Task: estimate the ML-r2SCAN with spin–orbit coupling result for tetragonal FrSr2Y2F11 (space group I4/mmm).
Answer: conduction spin splitting 0 meV

Task: estimate the ML-r²SCAN result for tetragonal CeNi2Si2 (space group I4/mmm).
Answer: absorption of a small sphere in water (700 to 1350 nm) 6.8 μm²/μm³